# Properties predicted by machine learning for possibly hypothetical materials (not first-principles results)

Task: estimate the ML-r2SCAN+rVV10 result for F-43m TiPtSn(110) on P21/c Ca3WO6(10-1).
Answer: interface dipole 1.11 eV

Q: What does ML-r2SCAN+rVV10 give for R-3m RbHoS2(10-14) on F-43m AlSb(110)?
A: The interface dipole is -1.62 eV.

Q: What does ML-r2SCAN+rVV10 give for R-3c Ga2O3(01-12) on Cmcm CsCuO(100)?
A: The interface dipole is 1.86 eV.

Q: What does ML-r2SCAN+rVV10 give for Cu(110) on Sr₂Ge(100)?
A: The interface dipole is 2.67 eV.